Calculated results with some random noise added

Calculations on the first-neighbour pair formed by the C-on-O substitution and a single Lu atom replacing Hf in monoclinic HfO2 with approximate HSE06 (remark: the host may rearrange around C_O–Lu_Hf(+5); C_O–Lu_Hf(+5) may not be converged) yield a transition level for +5/+3 relative to the VBM of 2.52 eV.